crystal  space group  case  functional  remark  result
Cr4Mo3WO18  P-6c2  -  ML-r²SCAN  -  heat of formation -2.19 eV/atom
C10H12Br6N4O  Fdd2  -  ML-r²SCAN+rVV10  -  m_h 8.2 mₑ
amorphous N2Si2O9/4H-SiC interface  -  -  ML-r²SCAN with hybrid band edges  a learned potential made the glass; this method failed a lab check  conduction-band offset ΔE_c (N2Si2O9 relative to 4H-SiC) 2.35 eV
Ti3Al(10-10) deposited on MnTiO3(10-14)  -  -  ML-r²SCAN+rVV10  this method failed a lab check  work per unit area to separate the interface into two free surfaces 2.89 J/m^2
Li10ZnCo2GeSe8S  P-1  V_Se defect  ML-r²SCAN with HSE06 band edges  further charges may be stable  E(0/-) - E_VBM 1.95 eV
Y3CoFeAu4Si6  I-4m2  -  ML-r²SCAN  -  bulk modulus K 125 GPa
K3GdSb2O6  P-3m1  -  ML-r²SCAN  -  m_h 1.29 mₑ
Ta4W2Ga3  I4/mmm  -  ML-r²SCAN  -  heat of formation -0.15 eV/atom
Sr3Rh4Ge13 (211)  Pm-3n  -  ML-r²SCAN  -  surface formation energy 0.86 J/m^2
Na(110) on monoclinic Ga2O3(100)  -  -  ML-r²SCAN+rVV10 with HSE06 band edges  this method failed a lab check  Schottky barrier to the conduction band -0.12 eV
PbTe(100) deposited on RbF(100), coincidence cell 2  -  -  ML-r²SCAN+rVV10  this method failed a lab check  work per unit area to separate the interface into two free surfaces 0.28 J/m^2
YNiBi(110) deposited on SrP(10-10)  -  -  ML-r²SCAN+rVV10 with HSE06 band edges  -  VBO (YNiBi relative to SrP) 0.76 eV
Pb(001)/Al-terminated Nb2AlC(0001) stack  -  -  ML-r²SCAN+rVV10  this method failed a lab check  reversible work per unit area to separate the interface into two free surfaces 1.50 J/m^2
La2MnTiO6  P2_1/c  -  ML-r²SCAN  -  heat of formation -3.34 eV/atom
Ta2Zr3In  P4/mmm  -  ML-r²SCAN  -  intraband plasma frequency 4.06 eV
BiPO4(10-10) deposited on SrSe(100)  -  -  ML-r²SCAN+rVV10  this method failed a lab check  work per unit area to separate the interface into two free surfaces 0.57 J/m^2